LiNbO3 (R3c, rhombohedral) | ML-r²SCAN | stiffness matrix element C11 220 GPa
CsNb2S4 (Pnnm, orthorhombic) | ML-r2SCAN+rVV10 | density of states at the Fermi level 0.381 per eV per atom
NbTa3Tc4 (Im-3m, cubic) | ML-r²SCAN | interconnect figure of merit ρλ 15.3 ×10⁻¹⁶ Ω m²
Ag2Si4Sr3 (C2/m, monoclinic) | ML-r2SCAN+rVV10 | ε2^inter(5 eV) 6.31
Ca2V2O7 (C2/m), Ni on V's site | ML-r2SCAN with HSE06 band edges (remark: further charges may be stable) | charge-state transition level (0/-) under the CBM 2.84 eV
Ag2CuSbSe4 (I-4, tetragonal) | ML-r2SCAN+rVV10 | total magnetic moment per atom 0.000 μB per atom
Al3GaP4 (P-43m, cubic), neutral Ga-site vacancy (V(Ga)), gallium chemical potential at its upper limit | ML-r²SCAN | net magnetic moment change Δμ 3.25 μB
AlO8Pt3 (P6_3mc, hexagonal) | ML-r²SCAN | vibrational free energy F_vib at T = 1000 K -167 meV/atom
CdLa2O6V (P2_1/c, monoclinic) | ML-r2SCAN+U and HSE06 | birefringence magnitude 0.066
Nb2O10SeSr3 (P2_1, monoclinic) | ML-r²SCAN | vibrational free energy F_vib at T = 50 K 59.9 meV/atom
Al2Ce3 (P4_2/mnm, tetragonal), (101) slab | ML-r²SCAN | direction-averaged surface stress (tensile positive) 0.80 N/m
CsPuO4 (P21/c), at 300 K | ML-r2SCAN+U | median mean free path of heat-carrying phonons 7.3 nm
Au11BaSc (C2/m, monoclinic) | ML-r²SCAN | interconnect figure of merit ρλ 20.7 ×10⁻¹⁶ Ω m²
Cs3Ge2Pt7Si6 (C2/m, monoclinic) | ML-r²SCAN | vibrational free energy F_vib at T = 298 K -33 meV/atom
EuLiN5Si2Ta5 (P3m1, trigonal) | ML-r²SCAN | maximum on-site magnetic moment 6.9 μB
Cu2Sn9PdAu12 (R3m) | ML-r²SCAN | solar absorptance of an opaque sample 22.1 %